Learned estimates of DFT results:

When Mg$_{4}$Ti$_{3}$N$_{7}$ (space group R3) is calculated with ML-r2SCAN, the room-temperature resistivity is 76 uOhm cm. We ran ML-r2SCAN on NbRuRhGa (space group I-4m2) and found that its room-temperature resistivity is 16.9 uOhm cm. We ran ML-r2SCAN on SrZrSi (space group P2/m) and found that its room-temperature resistivity is 71 uOhm cm. We ran ML-r2SCAN on ScP$_{4}$ (space group P4/mbm) and found that its room-temperature resistivity is 58 uOhm cm. When HoYGa$_{3}$ (space group Pm-3m) is calculated with ML-r2SCAN, the room-temperature resistivity is 35.5 uOhm cm. When MnCu$_{3}$ (space group Immm) is calculated with ML-r2SCAN, the room-temperature resistivity is 6.6 uOhm cm. When ZrNbP$_{4}$ (space group Immm) is calculated with ML-PBEsol, the room-temperature resistivity is 34.0 uOhm cm. We ran ML-r2SCAN on Zr$_{12}$Al$_{3}$Cu$_{11}$Si (space group P2) and found that its room-temperature resistivity is 156 uOhm cm. When La$_{6}$Mg$_{23}$Cu (space group Fm-3m) is calculated with ML-r2SCAN, the room-temperature resistivity is 124 uOhm cm. When CsAu$_{5}$ (space group Pbcm) is calculated with ML-PBEsol, the room-temperature resistivity is 15.8 uOhm cm. We ran ML-r2SCAN on Ta$_{4}$V$_{4}$Cr$_{5}$Ir (space group P-4m2) and found that its room-temperature resistivity is 14.7 uOhm cm. We ran ML-r2SCAN on Cs5Na4Bi (space group P4/m) and found that its room-temperature resistivity is 40.1 uOhm cm. We ran ML-r2SCAN on Zr18Ti4Ge3Bi8 (space group C2/m) and found that its room-temperature resistivity is 165 uOhm cm. We ran ML-r2SCAN on ScCu$_{3}$ (space group Cmcm) and found that its room-temperature resistivity is 16.0 uOhm cm. When Sc$_{2}$NiC$_{3}$ (space group Immm) is calculated with ML-r2SCAN, the room-temperature resistivity is 30.9 uOhm cm. When TaW3 (space group Pm-3n) is calculated with ML-r2SCAN, the room-temperature resistivity is 10.6 uOhm cm.